ML estimates (not simulated directly):

ML-r2SCAN+rVV10 run on amorphous Na7Se90Ba3 (remark: a learned potential made the glass) finished: density ρ = 4.31 g/cm3
ML-DFT-r2SCAN run on Ga₂Mg₆O₉ in #166 finished: CBM effective mass = 0.37 m₀
ML-r2SCAN+rVV10 with HSE06 band edges run on Pt(111)/single-layer MoTe₂ (remark: this method failed a lab check) finished: Schottky barrier Φn = 0.85 eV
ML-r2SCAN+rVV10 run on Ti(0001)/single-layer BiOBr finished: work of separation without relaxation = 2.52 J/m²
ML-DFT-r2SCAN run on HfSiO₄ covered by crystalline Mo₃NbN₄, with 7 interfacial O atoms per nm² (remark: a learned potential made the glass; this method failed a lab check) finished: gate electrode EWF = 5.70 eV
ML-HSE06+SOC run on ZnₓCd₁₋ₓTe (x = 0.0625)/Hg₀.₃₁₂₅Zn₀.₅₆₂₅Cd₀.₁₂₅Te interface on a (001) Hg₀.₁₈₇₅Zn₀.₂₅Cd₀.₄₃₇₅Mg₀.₁₂₅Te substrate (remark: this method failed a lab check) finished: conduction band step from Zn₀.₀₆₂₅Cd₀.₉₃₇₅Te to Hg₀.₃₁₂₅Zn₀.₅₆₂₅Cd₀.₁₂₅Te = -0.18 eV
ML-r2SCAN with HSE06's shift run on melt-quenched amorphous SiAlON (32 at.% Si, 6.5 at.% Al, 36.9 at.% O and 24.6 at.% N) (remark: a learned potential made the glass; this method failed a lab check) finished: predicted E_Tauc = 5.41 eV
ML-DFT-r2SCAN run on Pt₆ThPr in #160 finished: enthalpy of formation = -1.07 eV per atom
ML-DFT-r2SCAN run on Mo₂ZnBaO₈ in #164 finished: static dielectric constant κ = 9.9
ML-DFT-r2SCAN run on Zr₂SiO₆ in #88, temp. 300 K finished: lattice thermal conductivity without isotope scattering = 7.6 W/m·K
ML-r2SCAN+rVV10 with HSE06 band edges run on film of Pm3̄m TaIr₃(111) on P6₃mc AlN(101̄0) (remark: this method failed a lab check) finished: Schottky barrier Φn = 3.12 eV
ML-DFT-HSE06 run on Mg5Cd10Se3S12 in I4/m finished: ion-clamped dielectric constant = 5.92
ML-DFT-r2SCAN run on Ta₅Si₄Mn in #123 finished: plasma frequency ωp = 3.92 eV
ML-r2SCAN+rVV10 run on Rb2TiCl6 in Fm-3m, (111) surface finished: specific surface energy = 0.18 J/m²
ML-r2SCAN with HSE06 band edges run on interface between Cu₃Se₂ and O-terminated diamond(110) (remark: this method failed a lab check) finished: Schottky barrier Φn = 3.06 eV
ML-DFT-r2SCAN run on NaH₃F₄ in #167 finished: CBM effective mass = 0.61 m₀
ML-DFT-r2SCAN run on amorphous W62Zr38 (remark: a learned potential made the glass; the modulus is about 15% above a fully relaxed glass's) finished: elastic modulus (E) = 128 GPa
an ML model of a dielectric-dependent hybrid+SOC run on β-(AlₓIn₁₋ₓ)₂O₃ (x = 0.75)/β-Al₀.₂₅In₀.₂₅Ga₁.₅O₃ interface on a (010) β-AlIn₀.₂₅Ga₀.₇₅O₃ substrate (remark: this method failed a lab check) finished: conduction band step from β-Al₁.₅In₀.₅O₃ to β-Al₀.₂₅In₀.₂₅Ga₁.₅O₃ = -0.82 eV
ML-r2SCAN+rVV10 run on Pna21 BeSiN2(010) on R-3c InBO3(10-11) (remark: this method failed a lab check) finished: work of separation W_sep = 1.84 J/m²
ML-DFT-r2SCAN run on Al₄MgP₄S in #156 finished: K0 = 83 GPa
ML-DFT-r2SCAN run on Y₃Si₂ in #127, (211)-oriented surface finished: work function φ = 3.30 eV
ML-DFT-r2SCAN run on amorphous SiO₂/HfO₂ with a mixed-oxide dipole layer (75% Ti, 25% Zr) (remark: a learned potential made the glass; this method failed a lab check; the HfO2 is largely crystalline) finished: threshold voltage shift = -0.066 V
ML-DFT-r2SCAN run on Sr3Zr2In3 in Cmcm finished: plasma frequency ωp = 1.64 eV
ML-HSE06+SOC run on AlAs₁₋ₓPₓ (x = 0.0625)/Al₀.₄₃₇₅Ga₀.₅₆₂₅As₀.₅P₀.₅ interface on a (001) GaP substrate (remark: this method failed a lab check) finished: valence band step from Al₀.₄₃₇₅Ga₀.₅₆₂₅As₀.₅P₀.₅ to AlAs₀.₉₃₇₅P₀.₀₆₂₅ = -0.05 eV
ML-DFT-r2SCAN run on Rh₄Sr₁₁BaS₁₆F₄ in #89 finished: hole effective mass mh* = 3.12 m₀
ML-DD-RSH-CAM run on La₃NaSiS₃ in #214, N at the S position (NS) (remark: further charges may be stable) finished: ε(1−/0) − Ev = 0.15 eV
ML-DFT-PBEsol run on ReO3-type molybdenum trioxide in #221 finished: ion-clamped dielectric constant = 11.8
ML-DFT-r2SCAN run on BeLi₂GeS₄ in #121 finished: CBM effective mass = 0.55 m₀
ML-DFT-HSE06 run on dibarium trisilicate in #14, vanadium at the Si position (remark: further charges may be stable) finished: ε(0/1+) − Ev = 2.80 eV
ML-r2SCAN+rVV10 run on Cr₂BeO₇ in #145 finished: hole effective mass mh* = 10.2 m₀
ML-DFT-r2SCAN run on TiAuZn in P63/mmc finished: enthalpy of formation = -0.40 eV per atom
ML-r2SCAN+rVV10 run on amorphous La59Fe41 oxynitride with 50% N (remark: a learned potential made the glass) finished: density ρ = 6.00 g/cm3